Surrogate-model predictions

The nearest-neighbour pair of Be occupying one In site and substitutional Sr on the In site in zinc-blende InP was studied in ML-predicted HSE06, where its binding energy (Fermi level at the valence band's top) equals 0.71 eV.
Within surrogate HSE06, Hf on Ga's site next to interstitial Li in wurtzite GaN (P63mc) is found to have a binding energy for Hf_Ga(+1) + Li_i(+1) → Hf_Ga–Li_i(+2) of -0.39 eV.
A Mn_In substitution next to tantalum on the indium site in bixbyite In2O3 (Ia-3) was studied in ML-estimated HSE06, where its binding energy (positive if they attract) (Mn_In(+1) + Ta_In(+2) → Mn_In–Ta_In(+3)) equals -0.47 eV.
Within ML-HSE06, the nearest-neighbour configuration of Al at a site normally held by B and the Hf_B substitutional defect in hexagonal BN is found to have a binding energy (positive if they attract) (Fermi level at the conduction band's bottom) of 0.36 eV.
Ta on Al's site next to interstitial Ni in θ-Al2O3 was studied in surrogate HSE06, where its binding energy of the pair in charge state +2 equals 0.5 eV.
Within ML-HSE06, an extra, interstitial C atom beside a P atom occupying a Zr site in monoclinic ZrO2 is found to have a binding energy (attraction positive) for P_Zr(+1) + C_i(+4) → P_Zr–C_i(+5) of 1 eV.
An extra Cu atom between lattice sites next to In occupying one Si site in 4H-SiC was studied in surrogate HSE06, where its complex binding energy, In_Si(-1) + Cu_i(+1) → In_Si–Cu_i(0) equals 0.75 eV.
One Zn atom in place of a host W atom next to Sn on the W sublattice in 2H-WS2 (P63/mmc) was studied in surrogate HSE06, where its binding energy for E_F pinned at mid-gap equals -0.19 eV.
Within ML-predicted HSE06, an extra, interstitial Li atom beside interstitial Fe in monoclinic HfO2 is found to have a binding energy (positive if they attract) (Fe_i(+2) + Li_i(+1) → Fe_i–Li_i(+3)) of -0.23 eV.
The B_Ge-Zn_Ge complex in zinc-blende SiGe (an ordered alloy) was studied in ML-estimated HSE06, where its binding energy evaluated at mid-gap equals -0.54 eV.
Within ML-estimated HSE06, a nearest-neighbor pair of Si in place of one Ga atom and F in place of one As atom in zinc-blende GaAs is found to have a E_B (neutral) of 0.77 eV.
Within estimated HSE06, B on Ga's site next to a vacancy of O in beta-Ga2O3 (C2/m) is found to have a complex binding energy for total charge 0 of 0.08 eV.